# Output of a DFT surrogate for known or invented materials (not first-principles results)

Formula & Symmetry & Case & Functional & Remark & Transition level ε(+1/0) measured from the VBM [eV] \\
\hline
CdSr₇O₈ & Fm3̄m & O-site vacancy (V_O) & ML-HSE & further charges may be stable & 3.04 \\